# Neural-network predictions for possibly hypothetical materials

[ML-r2SCAN+rVV10 with HSE06 band edges] NiS(02-21) deposited on SrO(100) (remark: this method failed a lab check): electron barrier = 3.3 eV
[ML-r2SCAN with hybrid band edges] 4H-SiC with a B0.6Hf0.4O1.46N0.16 overlayer (remark: a learned potential made the glass; this method failed a lab check): electron barrier = 1.6 eV